ML estimates for known or invented materials (not simulated directly).

a-Ge0.39Se0.38As0.23 was studied in ML-r2SCAN+D3 (remark: a learned potential made the glass), where its estimated E_g (without band tails) equals 1.35 eV.

amorphous Se93Mg7 oxynitride with 16% N was studied in ML-r2SCAN (remark: a learned potential made the glass), where its estimated E_g including tail states equals 2.54 eV.

a-Se0.38Te0.28Si0.19As0.15 was studied in ML-r2SCAN+D3 (remark: a learned potential made the glass), where its estimated E_g (without band tails) equals 1.56 eV.

amorphous As58Ti35La7 oxide was studied in ML-HSE06 (remark: a learned potential made the glass), where its estimated E_g including tail states equals 4.30 eV.

Within ML-HSE06, a-Se0.62Te0.18Ge0.13Ga0.07 (remark: a learned potential made the glass) is found to have an estimated E_g (without band tails) of 1.90 eV.

a-Se0.49Te0.33Ga0.18 was studied in ML-r2SCAN+D3 (remark: a learned potential made the glass), where its estimated E_g (without band tails) equals 1.06 eV.

amorphous Sb53Al32Ti15 oxide was studied in ML-HSE06 (remark: a learned potential made the glass), where its estimated E_g including tail states equals 3.93 eV.

amorphous silicon yttrium titanium oxynitride (Y/(Si+Y+Ti) = 0.35, Ti/(Si+Y+Ti) = 0.03, N/(N+O) = 0.28) was studied in ML-HSE06 (remark: a learned potential made the glass), where its estimated E_g including tail states equals 3.95 eV.

Within ML-HSE06, amorphous Ga31S9Se60 (remark: a learned potential made the glass) is found to have an estimated E_g (without band tails) of 2.26 eV.

a-Mg0.56Si0.28Ti0.16O1.44 was studied in ML-r2SCAN (remark: a learned potential made the glass), where its estimated E_g including tail states equals 3.37 eV.

amorphous As48Ga9Se27S16 was studied in ML-r2SCAN+D3 (remark: a learned potential made the glass), where its estimated E_g (without band tails) equals 1.54 eV.

Within ML-HSE06, a-Se0.47Ge0.33Si0.2 (remark: a learned potential made the glass) is found to have an estimated E_g (without band tails) of 1.91 eV.